Estimated by a model fitted to DFT

Crystal	Method	Remark	Ideal work of separation [J/m^2]
hexagonal Hf5Si3(10-10) deposited on cubic LaRh2(100)	ML-estimated r2SCAN+rVV10	-	4
Pm-3m LaPb3(111) on P63/mmc Ti(0001)	ML-estimated r2SCAN+rVV10	-	2.56
P-6m2 MoC(11-20) on P6222 NbGe2(0001)	ML-estimated r2SCAN+rVV10	-	3.77
tetragonal CoSn2(100) deposited on fluorite-type PrH2(110)	ML-estimated r2SCAN+rVV10	-	1.42
NaCl-type ThSe(100) deposited on rhombohedral CsGeI3(11-20)	ML-estimated r2SCAN+rVV10	this method failed a lab check: work of separation	0.43
B2 TbMg(100) deposited on tetragonal Sr2TiO4(001)	ML-estimated r2SCAN+rVV10	this method failed a lab check: work of separation	2.32
Fm-3m PaN(100) on R-3m BaTiF6(11-20)	ML-estimated r2SCAN+rVV10	this method failed a lab check: work of separation	1.33
face-centered cubic Ag(111) deposited on hexagonal NbN(10-10)	ML-estimated r2SCAN+rVV10	-	1.43
Ce(111)/Mo2N(100)	ML-estimated r2SCAN+rVV10	this method has passed no lab check, and failed one on pairs that react	3.21
Fd-3m YRh2(100) on I41/a CaWO4(001)	ML-estimated r2SCAN+rVV10	this method failed a lab check: work of separation	1.59
B2 ErMg(110) deposited on C15 YRh2(110)	ML-estimated r2SCAN+rVV10	-	3.46
orthorhombic Cu2SnTe3(010) deposited on cubic TmMg(110)	ML-estimated r2SCAN+rVV10	-	1.93